Machine-learning estimates, not calculations

Al2O3 [C2/m], diffusing Fe interstitials with charge +2, θ-phase by ML-r2SCAN => migration enthalpy 0.58 eV
BN [F-43m], Pd in interstitial configuration in the +1 charge state, zinc-blende by ML-predicted HSE06 => diffusion barrier 1 eV
BeO [P63mc], Ga migration by the interstitial mechanism, wurtzite, charge +1 by ML-predicted r2SCAN => energy barrier for diffusion (excluding formation) 0.82 eV
CdTe [F-43m], Hf substituting Cd and migrating via a Cd vacancy with charge -2, zinc-blende by ML-r2SCAN => migration barrier 1.42 eV
Ir [Fm-3m], vacancy-mediated Zn diffusion, fcc, on Ir's site, paired with a vacancy of Ir by estimated r2SCAN => migration enthalpy 2.33 eV
GeO2, +3 state of W on interstitial sites, α-quartz by ML-estimated HSE06 => migration barrier 1.47 eV
ZnS, interstitially diffusing Hf carrying total charge +4, zinc-blende by surrogate r2SCAN => diffusion barrier 1.84 eV
WSe2 [P63/mmc], S interstitial in charge state 0, bulk 2H by surrogate r2SCAN => hopping barrier for long-range diffusion 1.1 eV
Y3Al5O12 [Ia-3d], Br_i with charge +1, garnet by ML-r2SCAN => migration barrier 1.06 eV
ZnO (zinc(II) oxide) [P6_3mc], interstitial vanadium diffusion, wurtzite, neutral by ML-predicted DFT (r2SCAN) => migration barrier 1.01 eV
LaAlO3 [R-3c], Au(i)^+1, rhombohedral by surrogate r2SCAN => kinetic barrier to long-range diffusion 1.16 eV
ZrO2 [P42/nmc], interstitial Al atoms carrying total charge +1, tetragonal by ML-predicted r2SCAN => diffusion barrier 1.78 eV